A fitted model's guesses for known or invented materials (not calculations).

Calculations on AlZn$_2$AgTe$_4$ (space group I-42m) with ML-r2SCAN+rVV10 yield a phonon free energy at 600 K of -204 meV/atom.
With ML-r2SCAN+U, we obtain for Cr$_8$YCa$_{10}$Cl$_8$F$_{40}$ (space group C2/c) a phonon free energy at 600 K of -88 meV/atom.